Estimates for ideal, clean interfaces

When P6$_{3}$/mmc Ti$_{2}$AlN(0001) on R-3m CuInO$_{2}$(01-12) is calculated with ML-r2SCAN+rVV10 (remark: this method failed a lab check: work of separation), the ideal work of separation (W$_{sep}$) is 3.69 J/m2.